| Crystal | Symmetry | Case | Method | Formation energy of a close antisite pair [eV] |
|---|---|---|---|---|
| LuScO3 | Pnma | Sc and Lu on each other's sites, charge: 0 | ML-r²SCAN | 0.79 |